Machine-learning estimates (not calculations)

At the ML-r2SCAN level, SrAuMg2Sn (Imm2) shows an interband ε2 (1.5 eV) of 14.7.